The numbers that follow are not calculations or measurements: all are machine-learned estimates of what the specified method would give. Some random noise has been added.

As for one Na atom in an interstitial position where ZrRh3 meets Si(001) (remark: an idealized interface), the segregation energy (dopant energy at the best interface site minus that inside the semiconductor) with surrogate r2SCAN comes out at -1.5 eV.
The surrogate r2SCAN energy of segregation (dopant at the optimal interface site minus dopant in the semiconductor) for C at a site normally held by Si at the Bi (arsenic type)/Si(111) interface (remark: an idealized interface) is 0.0 eV.
In the case of an extra Cr atom between lattice sites at the boundary between Si(001) and a film of Y2C (remark: an idealized interface), the segregation energy (negative when the best interface site is more stable than a site inside the semiconductor) from surrogate r2SCAN is about -1.97 eV.
What does surrogate r2SCAN give for the interfacial segregation energy (energy at the preferred interface site, taking the semiconductor interior as zero) of substitutional Zn at the boundary between Si(001) and a film of amorphous Ga0.9Al0.1O1.5 (remark: an idealized interface; a learned potential made the glass)? 0.20 eV.
Evaluating the segregation energy (negative when the best interface site is more stable than a site inside the semiconductor) for Pt at an interstitial site sitting between the Pb film and the Si(110) surface (remark: an idealized interface) with surrogate r2SCAN gives -2.18 eV.
Q: What is the surrogate r2SCAN interfacial segregation energy (energy at the preferred interface site, taking the semiconductor interior as zero) for Cu at an interstitial site where YZn3 meets Si(110) (remark: an idealized interface)? A: -1.2 eV.
According to surrogate r2SCAN, the interface segregation energy (referenced to the dopant inside the semiconductor, negative if the best interface site attracts it) for the Li_i defect at the interface of Si(111) with an overlayer of Pt2Si (remark: an idealized interface) equals -1.34 eV.
The surrogate r2SCAN result for the solute segregation energy (energy with the dopant at its preferred interface site less that with it in the semiconductor) of one Al atom in place of a host Si atom at the Si(001) face beneath a layer of amorphous Hf2La2O7 (remark: an idealized interface; a learned potential made the glass) is -0.75 eV.
In the surrogate r2SCAN description of the Mg-on-Si substitution at the interface of Si(001) with an overlayer of Sn (remark: an idealized interface), the dopant segregation energy (positive if the dopant prefers the semiconductor interior to every interface site) is about -2.66 eV.
